crystal	symmetry	functional	resistivity at 300 K [μΩ cm]
YAu₄Cu₅Zn₄	I4/mcm, #140	ML-r²SCAN	17.5
CsRh₁₄Te₂	P4/mmm, #123	ML-PBEsol + SOC	35.0
Ni₃SnS₄	P1̄, #2	ML-r²SCAN	81
Ti₄ZnB₇	I4̄m2, #119	ML-r²SCAN	12.8